{"compound": "Sc2MoO4(NpO3)2", "space_group": "P21/c", "system": "Al on O's site, in the growth that favours it most", "method": "ML-r2SCAN+rVV10 with HSE06 band edges", "remark": "further charges may be stable", "midgap formation energy [eV]": 4.12}